Within ML-r²SCAN with HSE06's shift, melt-quenched amorphous Ga6In13Se81 (remark: a learned potential made the glass; this method failed a lab check) is found to have an estimated optical gap E_opt from Tauc extrapolation of 1.28 eV.

Within ML-r²SCAN with HSE06's shift, melt-quenched amorphous In2O3-MgO (48.1 mol% In2O3, balance MgO) (remark: a learned potential made the glass; this method failed a lab check) is found to have an estimated optical gap E_opt from Tauc extrapolation of 2.38 eV.

Within ML-r²SCAN with HSE06's shift, melt-quenched amorphous GeO2-Al2O3 (25 mol% Al2O3, balance GeO2) (remark: a learned potential made the glass; this method failed a lab check) is found to have an estimated optical gap E_opt from Tauc extrapolation of 4.49 eV.

Within ML-r²SCAN with HSE06's shift, melt-quenched amorphous As17Ba11Se56Si16 (remark: a learned potential made the glass; this method failed a lab check) is found to have an estimated optical gap E_opt from Tauc extrapolation of 2.13 eV.

amorphous La67Ba27Hf6 oxide was studied in ML-r²SCAN with HSE06's shift (remark: a learned potential made the glass; this method failed a lab check), where its estimated optical gap E_opt from Tauc extrapolation equals 4.60 eV.

Within ML-r²SCAN with HSE06's shift, amorphous Mg57B37Si6 oxide (remark: a learned potential made the glass; this method failed a lab check) is found to have an estimated optical gap E_opt from Tauc extrapolation of 5.89 eV.

Within ML-r²SCAN with HSE06's shift, melt-quenched amorphous As6S94 (remark: a learned potential made the glass; this method failed a lab check) is found to have an estimated optical gap E_opt from Tauc extrapolation of 2.48 eV.

Within ML-r²SCAN with HSE06's shift, melt-quenched amorphous TeO2-Nb2O5-TiO2 (26.6 mol% Nb2O5 and 12.7 mol% TiO2, balance TeO2) (remark: a learned potential made the glass; this method failed a lab check) is found to have an estimated optical gap E_opt from Tauc extrapolation of 3.68 eV.

Within ML-r²SCAN with HSE06's shift, melt-quenched amorphous HfO2-P2O5-SiO2 (22.7 mol% P2O5 and 9.8 mol% SiO2, balance HfO2) (remark: a learned potential made the glass; this method failed a lab check) is found to have an estimated optical gap E_opt from Tauc extrapolation of 6.10 eV.

Within ML-r²SCAN with HSE06's shift, melt-quenched amorphous Si0.68La0.32OxNy (N/(N+O) = 0.25) (remark: a learned potential made the glass; this method failed a lab check) is found to have an estimated optical gap E_opt from Tauc extrapolation of 4.98 eV.

Within ML-r²SCAN with HSE06's shift, amorphous Si86Y14 oxynitride with 39% N (remark: a learned potential made the glass; this method failed a lab check) is found to have an estimated optical gap E_opt from Tauc extrapolation of 4.98 eV.

Within ML-r²SCAN with HSE06's shift, amorphous As30Se44S26 (remark: a learned potential made the glass; this method failed a lab check) is found to have an estimated optical gap E_opt from Tauc extrapolation of 1.71 eV.

Within ML-r²SCAN with HSE06's shift, amorphous Sb62Ag38 (remark: a learned potential made the glass; this method failed a lab check) is found to have an estimated optical gap E_opt from Tauc extrapolation of 0.42 eV.

melt-quenched amorphous Ga40S16Sb44 was studied in ML-r²SCAN with HSE06's shift (remark: a learned potential made the glass; this method failed a lab check), where its estimated optical gap E_opt from Tauc extrapolation equals 0.39 eV.

melt-quenched amorphous As10Se47Te43 was studied in ML-r²SCAN with HSE06's shift (remark: a learned potential made the glass; this method failed a lab check), where its estimated optical gap E_opt from Tauc extrapolation equals 0.78 eV.

Within ML-r²SCAN with HSE06's shift, amorphous Ta61Ti23Zn16 oxide (remark: a learned potential made the glass; this method failed a lab check) is found to have an estimated optical gap E_opt from Tauc extrapolation of 4.39 eV.

melt-quenched amorphous Al2O3-Ta2O5-La2O3 (31 mol% Ta2O5 and 10 mol% La2O3, balance Al2O3) was studied in ML-r²SCAN with HSE06's shift (remark: a learned potential made the glass; this method failed a lab check), where its estimated optical gap E_opt from Tauc extrapolation equals 5.09 eV.

melt-quenched amorphous Lu0.88P0.12O1.62 was studied in ML-r²SCAN with HSE06's shift (remark: a learned potential made the glass; this method failed a lab check), where its estimated optical gap E_opt from Tauc extrapolation equals 5.24 eV.

Within ML-r²SCAN with HSE06's shift, melt-quenched amorphous Ge11P28Se36Te25 (remark: a learned potential made the glass; this method failed a lab check) is found to have an estimated optical gap E_opt from Tauc extrapolation of 1.06 eV.

Within ML-r²SCAN with HSE06's shift, melt-quenched amorphous Ag11Sb66Te23 (remark: a learned potential made the glass; this method failed a lab check) is found to have an estimated optical gap E_opt from Tauc extrapolation of 0.27 eV.

melt-quenched amorphous Nb0.8Al0.2O2.3 was studied in ML-r²SCAN with HSE06's shift (remark: a learned potential made the glass; this method failed a lab check), where its estimated optical gap E_opt from Tauc extrapolation equals 4.23 eV.

Within ML-r²SCAN with HSE06's shift, melt-quenched amorphous SiO2-P2O5-In2O3 (16.6 mol% P2O5 and 10.8 mol% In2O3, balance SiO2) (remark: a learned potential made the glass; this method failed a lab check) is found to have an estimated optical gap E_opt from Tauc extrapolation of 5.28 eV.

melt-quenched amorphous Li2O/P2O5-doped SiO2 (9.4 mol% Li2O and 8.2 mol% P2O5) was studied in ML-r²SCAN with HSE06's shift (remark: a learned potential made the glass; this method failed a lab check), where its estimated optical gap E_opt from Tauc extrapolation equals 7.48 eV.

melt-quenched amorphous Nb0.87Al0.13O2.37 was studied in ML-r²SCAN with HSE06's shift (remark: a learned potential made the glass; this method failed a lab check), where its estimated optical gap E_opt from Tauc extrapolation equals 4.20 eV.